# Output of a DFT surrogate for materials that may not exist (not first-principles results)

ML-DFT-r2SCAN predicts that Li3NiSn4 in Pm has a bulk modulus of 47.5 GPa. ML-DFT-r2SCAN gives LiHoRh2 in Fm-3m a bulk modulus of 118 GPa. ML-DFT-r2SCAN gives MoMnPd4 in P4/mmm a bulk modulus of 180 GPa. ML-DFT-r2SCAN gives Hf5FeNb4 in P4/mmm a bulk modulus of 128 GPa. ML-DFT-r2SCAN gives KLiCuVS4 in Ama2 a bulk modulus of 22.5 GPa. ML-DFT-r2SCAN predicts that TaNb4S4 in R3m has a bulk modulus of 148 GPa. ML-DFT-r2SCAN predicts that Ti6IrSn in Pm-3 has a bulk modulus of 142 GPa. ML-r2SCAN+rVV10 predicts that ordered CuTe0.75S0.25 in Pnma has a bulk modulus of 55 GPa. ML-DFT-r2SCAN gives YMnPt2Sn2 in I-42d a bulk modulus of 113 GPa. ML-r2SCAN+rVV10 gives Cd2In2Ag2P2Se3 in R3m a bulk modulus of 60 GPa. ML-DFT-r2SCAN predicts that Mg9Zr10Zn20Au6 in P-43m has a bulk modulus of 100 GPa. ML-DFT-r2SCAN gives Lu2Mg3O6 in Fddd a bulk modulus of 135 GPa.